Approximate values from a learned model for possibly hypothetical materials (not calculations):

Task: estimate the ML-r²SCAN+rVV10 result for MgInAlTe4 in P4/nbm, #125.
Answer: phonon contribution to the Helmholtz free energy (T = 600 K) -203 meV per atom

Q: What does ML-DFT-r2SCAN give for sodium triniobate in Cm, #8?
A: The phonon contribution to the Helmholtz free energy (T = 600 K) is -51 meV per atom.

Q: What does ML-DFT-r2SCAN give for BaY2PtO5 in P4/mbm, #127?
A: The phonon contribution to the Helmholtz free energy (T = 600 K) is -89 meV per atom.

Task: estimate the ML-r²SCAN+rVV10 result for PtMgTe2 in I-42m, #121.
Answer: phonon contribution to the Helmholtz free energy (T = 600 K) -198 meV per atom

Q: What does ML-r²SCAN+rVV10 give for Ba3BAsS7 in P3?
A: The phonon contribution to the Helmholtz free energy (T = 600 K) is -149 meV per atom.

Q: What does ML-DFT-r2SCAN give for KBa2AcF8 in I-4m2, #119?
A: The phonon contribution to the Helmholtz free energy (T = 600 K) is -140 meV per atom.

Q: What does ML-r²SCAN+rVV10 give for C12H13N3O5 in C2/m, #12?
A: The phonon contribution to the Helmholtz free energy (T = 600 K) is 141 meV per atom.

Q: What does ML-DFT-r2SCAN give for Cs2NaGa3(CN)6 in P63/mmc?
A: The phonon contribution to the Helmholtz free energy (T = 600 K) is -62 meV per atom.

Q: What does ML-DFT-r2SCAN give for silver hexacyanoferrate(III) in Iba2, #45?
A: The phonon contribution to the Helmholtz free energy (T = 600 K) is -51 meV per atom.

Q: What does ML-DFT-r2SCAN give for Li2YCN2O2 in I2_12_12_1, #24?
A: The phonon contribution to the Helmholtz free energy (T = 600 K) is -11 meV per atom.

Q: What does ML-r²SCAN+rVV10 give for Rb4SrI6 in R-3c?
A: The phonon contribution to the Helmholtz free energy (T = 600 K) is -302 meV per atom.

Task: estimate the ML-r²SCAN+rVV10 result for RbTlBr4 in I4_1/a, #88.
Answer: phonon contribution to the Helmholtz free energy (T = 600 K) -285 meV per atom

Q: What does ML-r²SCAN+rVV10 give for HfGeS3 in Pnma, #62?
A: The phonon contribution to the Helmholtz free energy (T = 600 K) is -141 meV per atom.

Q: What does ML-r²SCAN+rVV10 give for InTe11Pd5 in P312?
A: The phonon contribution to the Helmholtz free energy (T = 600 K) is -217 meV per atom.

Task: estimate the ML-r²SCAN+rVV10 result for Ba6OS4 in Cm, #8.
Answer: phonon contribution to the Helmholtz free energy (T = 600 K) -202 meV per atom

Task: estimate the ML-DFT-r2SCAN result for B3GaP4 in P-43m, #215.
Answer: phonon contribution to the Helmholtz free energy (T = 600 K) -1 meV per atom